Estimates, from a fitted model

For each compound: ML-estimated enthalpy of formation [eV per atom]; ML-estimated Debye temperature [K]; ML-estimated bulk modulus [GPa]; ML-estimated highest zone-centre phonon frequency [cm⁻¹]
Mg0.15Co2.85O4 -1.42 553 223 667
Fe4CaS7 -0.79 346 61 413
AsOBr -0.94 171 15.7 701
ZrCu3 -0.17 311 124 229
Fe2.7Ru0.3Si -0.26 478 186 362
Ge2H2O3 -1.19 281 17.7 2121
Ga2KBr7 -1.27 126 10.3 301
MnAs2 -0.27 352 68 282
Cu3Sc -0.22 333 109 247
AlMoGe -0.31 450 156 390
silicon monosulfide (SiS) -0.59 334 28.2 538
Tb4Ga2O9 -3.36 422 135 728
BiLiCl4 -1.35 180 25.2 326
zirconium monoiodide (ZrI) -0.89 194 40.2 206
Rb2PtF4 -2.31 194 26.2 511
Pd3Ta5 -0.26 269 212 197
Cu8Cr 0.07 321 134 261
yttrium chromate(VI) (Y2Cr3O12) -2.41 341 44.1 1001
Ni3SbO3 -1.07 355 126 591
Ir0.388Pd0.582Te2 -0.28 203 63 199
Al11Gd4 -0.45 355 72 325
CdGeS2 -0.51 237 42.0 325
CsC3 0.11 169 22.1 2410
tungsten trisulfide (WS3) -0.53 212 27.6 524